Estimates for ideal, clean interfaces

ML-estimated r2SCAN+rVV10 predicts that F-43m CdTe(110) on Pm-3m RbAu(110) has a work of separation per unit area of 0.55 J m⁻².
ML-estimated r2SCAN+rVV10 predicts that Cmcm TaB(001) on P63/mmc Hf(10-11) has a work of separation per unit area of 4.67 J m⁻².
ML-estimated r2SCAN+rVV10 predicts that body-centered cubic Nb (100) grown on face-centered cubic Pt (110) has a work of separation per unit area of 5.88 J m⁻².
ML-estimated r2SCAN+rVV10 gives Mo(110) on HfSi2(101) (C49 structure) (remark: this method has passed no lab check, and failed one on pairs that react) an interface separation energy of 3.91 J m⁻².
ML-estimated r2SCAN+rVV10 gives Pm-3n V3Sb(110) on Pnma ScAlO3(100) (remark: this method failed a lab check: work of separation) a work of separation per unit area of 2.72 J m⁻².
ML-estimated r2SCAN+rVV10 gives hexagonal V2AlC (0001) grown on CsCl-type YbPd (110) a work of separation per unit area of 3.05 J m⁻².
ML-estimated r2SCAN+rVV10 gives P63/mmc CrSb(0001) on Pm-3m TmTl(110) a work of separation per unit area of 1.96 J m⁻².
ML-estimated r2SCAN+rVV10 predicts that Immm V3B4(001) on P213 PdGa(100) has a work of separation per unit area of 3.41 J m⁻².
ML-estimated r2SCAN+rVV10 predicts that hexagonal ScB2 (0001) grown on hexagonal Be (0001) has a work of separation per unit area of 4.43 J m⁻².
ML-estimated r2SCAN+rVV10 gives hexagonal Zr (0001) grown on rhombohedral As (0001) a work of separation per unit area of 1.94 J m⁻².
ML-estimated r2SCAN+rVV10 predicts that P2/c InTaO4(11-1) on Fm-3m CaO(100) has a work of separation per unit area of 1.23 J m⁻².
ML-estimated r2SCAN+rVV10 gives Fm-3m Rb2PbCl6(100) on I41/a AgTcO4(001) a work of separation per unit area of 0.24 J m⁻².